# Predictions of a model fitted to DFT for materials that may not exist (not calculations)

Formula & Symmetry & Theory & Remark & Predicted band gap E_g [eV] \\
\hline
Ti5AuRh2 & I4/mmm, No. 139 & ML-r²SCAN & - & 0.00 \\
BaAu5Mg & Imm2 & ML-r²SCAN & - & 0.00 \\
Er2VIr & Cmm2, No. 35 & ML-PBEsol & 4f levels left out & 0.00 \\
AgCrHfO4 & P2, No. 3 & ML-r²SCAN & - & 2.20 \\
BaAg2GeSe4 & P3121, No. 152 & ML-r²SCAN+rVV10 & - & 1.04 \\
PN2 & C2/m, No. 12 & ML-r²SCAN+rVV10 & - & 2.98 \\
KPaTeO6 & C2/c, No. 15 & ML-r²SCAN & - & 3.12 \\
Fe7Cu3 & C2/m, No. 12 & ML-r²SCAN & - & 0.00 \\
Mg7Cu2Ge2 & C2/m, No. 12 & ML-r²SCAN & - & 0.00 \\
Mn3Ba & Pmmn, No. 59 & ML-r²SCAN & - & 0.00 \\
ZrNiRuZn & Pmmm, No. 47 & ML-r²SCAN & - & 0.00 \\
Sn2SIF & Cccm, No. 66 & ML-MS2 & - & 1.09 \\